{"compound": "monolayer antimonene on Tl(10-10)", "method": "ML-r2SCAN+rVV10 with HSE06 band edges", "remark": "this method failed a lab check", "electron barrier [eV]": 0.58}
{"compound": "1L-MoSe2 contacted by Nb2CS2", "method": "ML-r2SCAN+rVV10 with HSE06 band edges", "remark": "this method failed a lab check", "electron barrier [eV]": 1.64}
{"compound": "1L-arsenene contacted by Cu(100)", "method": "ML-r2SCAN+rVV10 with HSE06 band edges", "remark": "this method failed a lab check", "electron barrier [eV]": 0.70}
{"compound": "monolayer MoSe2 on Ir(110)", "method": "ML-r2SCAN+rVV10 with HSE06 band edges", "remark": "this method failed a lab check", "electron barrier [eV]": 0.89}